Task: estimate the ML-r2SCAN+rVV10 with HSE06 band edges result for the hexagonal MoSe2(0001)/cubic Rb2O(111) heterojunction.
Answer: valence band offset Ev(MoSe2) − Ev(Rb2O) -0.4 eV

Q: What does ML-r2SCAN+rVV10 with HSE06 band edges give for the rhombohedral Al2O3(0001)/rhombohedral YOF(0001) heterojunction?
A: The valence band offset Ev(Al2O3) − Ev(YOF) is 0.4 eV.

Q: What does ML-r2SCAN+rVV10 with HSE06 band edges give for the tetragonal WO3(001)/cubic La2O3(110) heterojunction?
A: The valence band offset Ev(WO3) − Ev(La2O3) is -1.5 eV.

Q: What does ML-r2SCAN+rVV10 with HSE06 band edges give for the tetragonal AlInP2(100) [zincblende (110)]/MgSe(110) (F-43m) heterojunction?
A: The valence band offset Ev(AlInP2) − Ev(MgSe) is 1.3 eV.

Task: estimate the ML-r2SCAN+rVV10 with HSE06 band edges result for the orthorhombic CaSnO3(001)/cubic Lu2O3(110) heterojunction.
Answer: valence band offset Ev(CaSnO3) − Ev(Lu2O3) -0.7 eV

Task: estimate the ML-r2SCAN+rVV10 with HSE06 band edges result for the cubic NaF(100)/monoclinic BiVO4(010) heterojunction.
Answer: valence band offset Ev(NaF) − Ev(BiVO4) -2.0 eV

Q: What does ML-r2SCAN+rVV10 with HSE06 band edges give for the monoclinic HfS3(001)/cubic BaSnO3(100) heterojunction?
A: The valence band offset Ev(HfS3) − Ev(BaSnO3) is -0.4 eV.

Task: estimate the ML-r2SCAN+rVV10 with HSE06 band edges result for the orthorhombic BaZnF4(010)/rhombohedral MgCN2(01-12) heterojunction.
Answer: valence band offset Ev(BaZnF4) − Ev(MgCN2) -3.6 eV

Task: estimate the ML-r2SCAN+rVV10 with HSE06 band edges result for Pnma BaCl2(100) on Fd-3m Si(100).
Answer: valence band offset Ev(BaCl2) − Ev(Si) -3.8 eV

Task: estimate the ML-r2SCAN+rVV10 with HSE06 band edges result for Fd-3m La2Hf2O7(110) on F-43m InP(110).
Answer: valence band offset Ev(La2Hf2O7) − Ev(InP) -2.2 eV

Q: What does ML-r2SCAN+rVV10 with HSE06 band edges give for the tetragonal GeO2(110)/tetragonal CuAlSe2(110) heterojunction?
A: The valence band offset Ev(GeO2) − Ev(CuAlSe2) is -2.8 eV.

Task: estimate the ML-r2SCAN+rVV10 with HSE06 band edges result for the cubic LiF(100)/tetragonal AgGaS2(110) heterojunction.
Answer: valence band offset Ev(LiF) − Ev(AgGaS2) -4.2 eV

Q: What does ML-r2SCAN+rVV10 with HSE06 band edges give for P-3m1 Tm2O2S(0001) on P-3m1 La2O3(0001) (remark: 4f levels left out)?
A: The valence band offset Ev(Tm2O2S) − Ev(La2O3) is 1.1 eV.

Q: What does ML-r2SCAN+rVV10 with HSE06 band edges give for the orthorhombic Cu2ZnSiS4(110)/hexagonal MoSe2(0001) heterojunction?
A: The valence band offset Ev(Cu2ZnSiS4) − Ev(MoSe2) is 0.0 eV.

Q: What does ML-r2SCAN+rVV10 with HSE06 band edges give for the tetragonal AlGaAs2(100) [zincblende (110)]/orthorhombic OsSb2(101) heterojunction?
A: The valence band offset Ev(AlGaAs2) − Ev(OsSb2) is -0.4 eV.

Task: estimate the ML-r2SCAN+rVV10 with HSE06 band edges result for the rhombohedral CdCN2(11-20)/monoclinic Te2O5(100) heterojunction, lattice match 2.
Answer: valence band offset Ev(CdCN2) − Ev(Te2O5) 2.0 eV

Q: What does ML-r2SCAN+rVV10 with HSE06 band edges give for the tetragonal BaMoO4(101)/hexagonal BeO(0001)A heterojunction?
A: The valence band offset Ev(BaMoO4) − Ev(BeO) is -0.8 eV.

Task: estimate the ML-r2SCAN+rVV10 with HSE06 band edges result for the tetragonal ZnF2(101)/hexagonal MoSe2(0001) heterojunction.
Answer: valence band offset Ev(ZnF2) − Ev(MoSe2) -4.0 eV

Task: estimate the ML-r2SCAN+rVV10 with HSE06 band edges result for I-42d CuGaS2(110) on R-3c GaF3(10-14).
Answer: valence band offset Ev(CuGaS2) − Ev(GaF3) 5.3 eV

Task: estimate the ML-r2SCAN+rVV10 with HSE06 band edges result for P-4m2 AlInAs2(100) [zincblende (110)] on R-3c LaAlO3(11-20).
Answer: valence band offset Ev(AlInAs2) − Ev(LaAlO3) 3.7 eV

Q: What does ML-r2SCAN+rVV10 with HSE06 band edges give for the rhombohedral Sr2NI(10-11)/rhombohedral KLaS2(10-14) heterojunction?
A: The valence band offset Ev(Sr2NI) − Ev(KLaS2) is 1.1 eV.

Q: What does ML-r2SCAN+rVV10 with HSE06 band edges give for the cubic GeTe(110)/tetragonal SnO2(100) heterojunction?
A: The valence band offset Ev(GeTe) − Ev(SnO2) is 3.6 eV.

Task: estimate the ML-r2SCAN+rVV10 with HSE06 band edges result for P-3m1 Ge2Sb2Te5(0001) on R3m InSe(0001).
Answer: valence band offset Ev(Ge2Sb2Te5) − Ev(InSe) 1.0 eV

Q: What does ML-r2SCAN+rVV10 with HSE06 band edges give for the orthorhombic BaCu2Se2(100)/tetragonal CuGaSe2(110) heterojunction?
A: The valence band offset Ev(BaCu2Se2) − Ev(CuGaSe2) is 0.1 eV.

Task: estimate the ML-r2SCAN+rVV10 with HSE06 band edges result for Fm-3m LiI(100) on F-43m GaN(110).
Answer: valence band offset Ev(LiI) − Ev(GaN) 0.1 eV

Task: estimate the ML-r2SCAN+rVV10 with HSE06 band edges result for Pnma GeS(100) on P63/mmc AgAlO2(10-10).
Answer: valence band offset Ev(GeS) − Ev(AgAlO2) 1.7 eV

Q: What does ML-r2SCAN+rVV10 with HSE06 band edges give for the hexagonal CuI(11-20)/tetragonal Sr4P2O(001) heterojunction?
A: The valence band offset Ev(CuI) − Ev(Sr4P2O) is -0.2 eV.

Task: estimate the ML-r2SCAN+rVV10 with HSE06 band edges result for the GaSe(0001) (P-6m2)/orthorhombic Mg2SiO4(100) heterojunction.
Answer: valence band offset Ev(GaSe) − Ev(Mg2SiO4) 1.2 eV

Task: estimate the ML-r2SCAN+rVV10 with HSE06 band edges result for the rhombohedral NaYS2(0001)/tetragonal ScVO4(100) heterojunction.
Answer: valence band offset Ev(NaYS2) − Ev(ScVO4) 3.5 eV

Task: estimate the ML-r2SCAN+rVV10 with HSE06 band edges result for the tetragonal BiOI(001)/trigonal SiO2(10-10) heterojunction.
Answer: valence band offset Ev(BiOI) − Ev(SiO2) 2.0 eV

Task: estimate the ML-r2SCAN+rVV10 with HSE06 band edges result for the orthorhombic Sr2Ge(100)/hexagonal WSe2(0001) heterojunction.
Answer: valence band offset Ev(Sr2Ge) − Ev(WSe2) 1.1 eV

Q: What does ML-r2SCAN+rVV10 with HSE06 band edges give for the rhombohedral Ga7Te10(01-12)/tetragonal LaOF(100) heterojunction?
A: The valence band offset Ev(Ga7Te10) − Ev(LaOF) is 2.2 eV.